Estimates, from a fitted model

# ML-estimated lattice constant c [ångströms]; ML-estimated bulk modulus [gigapascals]; ML-estimated enthalpy of formation [eV/atom]; ML-estimated thermal conductivity [W/(m K)]; ML-estimated shear modulus [GPa]
CoHg$_{7}$S$_{8}$ (#186): 8.17, 56, -0.28, 0.67, 15.7
PbAg$_{2}$F$_{6}$ (#148): 10.21, 37, -1.6, 1.0, 8.5
LiGdH2S2O9 (P3121): 10.31, 50, -2.1, 2.0, 25.3
Nd$_{2}$SmO$_{2}$ (#139): 15.53, 63, -2.5, 12, 32.2
Sm$_{2}$CCl$_{2}$ (#164): 10.86, 39, -1.7, 3.4, 21.9
V$_{2}$ZnH$_{2}$O$_{7}$ (#113): 5.87, 50, -1.9, 1.8, 24.6
Eu$_{3}$PWO$_{9}$ (#143): 7.32, 100, -3.1, 2.8, 47.6
Er$_{0.77}$Ho$_{0.23}$Hg$_{2}$ (#191): 4.485, 75, -0.52, 17, 32.3